ML estimates for possibly hypothetical materials

[ML-r²SCAN+rVV10] a-Ga–Sn–Zn–In–O (12.6 at.% Ga, 12.2 at.% Sn, 9.5 at.% Zn, 5.1 at.% In and 60.6 at.% O) (remark: a learned potential made the glass): energy of formation ΔE_f = -1.8 eV per atom
[ML-r²SCAN] Co14Pt (P42/mnm), (112) surface: E_surf = 2.3 J m⁻²